{"formula": "Zr0.36Ta0.36Hf0.28O0.311N1.246 glass", "xc": "ML-r²SCAN+rVV10", "remark": "a learned potential made the glass", "formation energy per atom [eV/atom]": -1.97}
{"formula": "75Nb2O5-21Al2O3-4Bi2O3 glass (mol%)", "xc": "ML-r²SCAN+rVV10", "remark": "a learned potential made the glass", "formation energy per atom [eV/atom]": -2.86}
{"formula": "Si0.62Hf0.38O0.615N0.923 glass", "xc": "ML-r²SCAN+rVV10", "remark": "a learned potential made the glass", "formation energy per atom [eV/atom]": -2.03}
{"formula": "glassy Co38Fe20P17La25", "xc": "ML-r²SCAN", "remark": "a learned potential made the glass", "formation energy per atom [eV/atom]": -0.33}
{"formula": "Si0.5Ba0.43B0.07O0.8N0.49 glass", "xc": "ML-r²SCAN+rVV10", "remark": "a learned potential made the glass", "formation energy per atom [eV/atom]": -2.38}
{"formula": "56.3WO3-14.9Bi2O3-20.7TiO2-8SiO2 glass (mol%)", "xc": "ML-r²SCAN+rVV10", "remark": "a learned potential made the glass", "formation energy per atom [eV/atom]": -2.31}
{"formula": "B92N8 glass (2.336 g/cc)", "xc": "ML-r²SCAN+rVV10", "remark": "a learned potential made the glass", "formation energy per atom [eV/atom]": 0.08}
{"formula": "In8Si6S64Te22 glass", "xc": "ML-r²SCAN+rVV10", "remark": "a learned potential made the glass", "formation energy per atom [eV/atom]": -0.15}